Estimated by a model fitted to DFT

With ML-predicted r2SCAN+rVV10, we obtain for Pd7Se4(110) [P2_12_12] on a Ti3SiC2(0001) [P6_3/mmc] substrate a work of interfacial separation of 4.49 J m⁻². Calculations on La(001)/VSi-terminated V3Si(001) with ML-predicted r2SCAN+rVV10 (remark: this method has passed no lab check, and failed one on pairs that react) yield a work of separation (WoS) of 2.89 J m⁻². With ML-predicted r2SCAN+rVV10, we obtain for Fd-3m ZrW2(100) on P42/ncm AuBr(001) (remark: this method failed a lab check: work of separation) a work of interfacial separation of 1.93 J m⁻². With ML-predicted r2SCAN+rVV10, we obtain for Fm-3m Au(110) on R-3m TlErS2(0001) (remark: this method failed a lab check: work of separation) a work of interfacial separation of 0.62 J m⁻². Calculations on Fm-3m Cu(111) on P63/mmc Ti3AlC2(0001) with ML-predicted r2SCAN+rVV10 yield a work of interfacial separation of 4.2 J m⁻². With ML-predicted r2SCAN+rVV10, we obtain for Ni3S2(21-31) [R32] on a PtGe2(010) [Pnnm] substrate a work of interfacial separation of 1.2 J m⁻². Calculations on Ag(111)/WO3(010) with ML-predicted r2SCAN+rVV10 (remark: this method failed a lab check: a work of adhesion's change between two substrates) yield a work of separation (WoS) of 0.61 J m⁻². Calculations on IrO2(110) [P4_2/mnm] on a K2O(110) [Fm-3m] substrate with ML-predicted r2SCAN+rVV10 (remark: this method failed a lab check: work of separation) yield a work of interfacial separation of 2.08 J m⁻². With ML-predicted r2SCAN+rVV10, we obtain for Cd(10-10) [P6_3/mmc] on an AlN(0001)A [P6_3mc] substrate (remark: this method failed a lab check: work of separation) a work of interfacial separation of 2.03 J m⁻². Calculations on SrPd5(11-21) [P6/mmm] on a LiPb(10-11) [R-3m] substrate with ML-predicted r2SCAN+rVV10 yield a work of interfacial separation of 2.22 J m⁻². With ML-predicted r2SCAN+rVV10, we obtain for HfSi(001) [Pnma] on a Si(111) [Fd-3m] substrate (remark: this method failed a lab check: work of separation) a work of interfacial separation of 3.04 J m⁻². With ML-predicted r2SCAN+rVV10, we obtain for Mg(10-10) [P6_3/mmc] on a TiW(100) [Fd-3m] [bcc (100)] substrate a work of interfacial separation of 2.34 J m⁻². With ML-predicted r2SCAN+rVV10, we obtain for MnIr(101) [P4/mmm] on an YSi2(001) [I4_1/amd] substrate a work of interfacial separation of 3.61 J m⁻². Calculations on Sr3As4(110) [Fdd2] on a FeAs2(101) [Pnnm] substrate with ML-predicted r2SCAN+rVV10 yield a work of interfacial separation of 1.12 J m⁻². With ML-predicted r2SCAN+rVV10, we obtain for Pt(111)/LaGaO3(010) (remark: this method failed a lab check: a work of adhesion's change between two substrates) a work of separation (WoS) of 2.03 J m⁻². With ML-predicted r2SCAN+rVV10, we obtain for MgAu(111) [Pm-3m] on a Co2AlSi2(0001) [P-3m1] substrate a work of interfacial separation of 2.17 J m⁻².